Machine-learning estimates, not calculations

Formula; Theory; Remark; Work of separation [J/m²]
cubic LaS(100) with a pyrite CuS2(100) overlayer; ML-predicted r²SCAN+rVV10; -; 2.2
tetragonal Nb3B2(111) with a tetragonal TaO2(110) overlayer; ML-predicted r²SCAN+rVV10; -; 3.1
TiSi2(111) [Fddd] with a hexagonal V2AlC(0001) overlayer; ML-predicted r²SCAN+rVV10; -; 4
Fm-3m NdTe(100) on Cmcm FeAl6(001); ML-predicted r²SCAN+rVV10; -; 1.3
tetragonal Cu2S(101) with a NaCl-type PaAs(100) overlayer; ML-predicted r²SCAN+rVV10; this method failed a lab check: work of separation; 1.3
α-V3S(101) with a face-centered cubic Au(110) overlayer; ML-predicted r²SCAN+rVV10; -; 2.9
trigonal Se(10-10) with an orthorhombic NbB(001) overlayer; ML-predicted r²SCAN+rVV10; this method failed a lab check: work of separation; 3
cubic TaC(100) with an orthorhombic Nb2B3(010) overlayer; ML-predicted r²SCAN+rVV10; -; 5.1